These calculated values have been blurred a little, so none is exact

approximate HSE06 hybrid DFT predicts that the Mg_Zn–Al_Ga complex in InGaZnO4 (P2/m, #10) (ordered arrangement of the alloy atoms) has a binding energy Eb (positive = bound) for EF at the VBM of 0.05 eV.
approximate HSE06 hybrid DFT predicts that the Fe_Ga–F_O complex in beta-Ga2O3 has a binding energy Eb (positive = bound) for EF at the CBM of 0.88 eV.
approximate HSE06 hybrid DFT gives Ga on Sb's site next to a vacancy of Sb in zinc-blende GaSb (F-43m) (remark: Ga_Sb–v_Sb(0) may not be converged; Ga_Sb–v_Sb can rearrange into a lower defect; Ga_Sb(0) may not be converged; v_Sb can rearrange into a lower defect) a binding energy Eb (positive = bound) for EF at the VBM of 0.09 eV.
approximate HSE06 hybrid DFT gives In on Hf's site next to Sr on Hf's site in monoclinic HfO2 (P21/c) (remark: the host may rearrange around In_Hf–Sr_Hf(+2); the host may rearrange around Sr_Hf(+2)) a binding energy Eb (positive = bound) for In_Hf^{0} + Sr_Hf^{2+} -> (In_Hf–Sr_Hf)^{2+} of 0.17 eV.
approximate HSE06 hybrid DFT predicts that the Si_As–In_Ga complex in GaAs (remark: In_Ga–Si_As(0) may not be converged) has a binding energy Eb (positive = bound) for EF at the VBM of 0.29 eV.
approximate HSE06 hybrid DFT predicts that the H_i–Al_Si complex in 4H-SiC (P6_3mc, #186) has a binding energy Eb (positive = bound) for neutral defects of 3.28 eV.
approximate HSE06 hybrid DFT gives As on C's site next to Mg on C's site in C (Fd-3m) a binding energy Eb (positive = bound) for As_C^{+} + Mg_C^{0} -> (As_C–Mg_C)^{+} of 2.48 eV.
approximate HSE06 hybrid DFT gives Au on Si's site next to interstitial Na in diamond cubic Si (Fd-3m) a binding energy Eb (positive = bound) for neutral defects of 1.04 eV.
approximate HSE06 hybrid DFT predicts that the V_In–Zn_In complex in c-In2O3 has a binding energy Eb (positive = bound) for Zn_In^{-} + V_In^{0} -> (Zn_In–V_In)^{-} of 0.59 eV.
approximate HSE06 hybrid DFT predicts that the Ti_Al–Ge_Al complex in α-Al2O3 has a binding energy Eb (positive = bound) for neutral defects of 0.01 eV.
approximate HSE06 hybrid DFT predicts that Nb on Zr's site next to a vacancy of Zr in monoclinic ZrO2 (P21/c) (remark: the host may rearrange around Nb_Zr–v_Zr(0); the host may rearrange around v_Zr(0); v_Zr can rearrange into a lower defect) has a binding energy Eb (positive = bound) for neutral defects of 2.57 eV.
approximate HSE06 hybrid DFT predicts that the O_N–C_N complex in GaN has a binding energy Eb (positive = bound) for C_N^{-} + O_N^{+} -> (C_N–O_N)^{0} of 1.3 eV.